Estimated by a model fitted to DFT

| Compound | Functional | Work of separation [J/m²] |
|---|---|---|
| TmIn₃(100) [Pm-3m] with a NbPd₃(001) [I4/mmm] overlayer | estimated r2SCAN+rVV10 | 3.4 |